Estimated by a model fitted to DFT

With ML-estimated HSE06, we obtain for substitutional S on the O sublattice next to a F atom at an interstitial site in β-Ga2O3 a E_B (neutral) of 0.83 eV.